{"formula": "Hf0.6B0.4O1.8/GaN interface", "xc": "ML-r²SCAN with hybrid band edges", "remark": "a learned potential made the glass; this method failed a lab check", "conduction band discontinuity (insulator minus the semiconductor) [eV]": 2.59}
{"formula": "hexagonal Ca2Co12Si7", "sg": "P-6", "xc": "ML-DFT (r2SCAN)", "formation energy from the elements [eV per atom]": -0.35}
{"formula": "GaBi5B20O39", "sg": "Pban", "xc": "ML-DFT (r2SCAN)", "effective mass of electrons [mₑ]": 1.59}
{"formula": "monoclinic Cu2HgGeSeS3", "sg": "Cm", "case": "F_S", "xc": "ML-r²SCAN with HSE06 band edges", "remark": "further charges may be stable", "donor level (1+/0) above Ev [eV]": 0.92}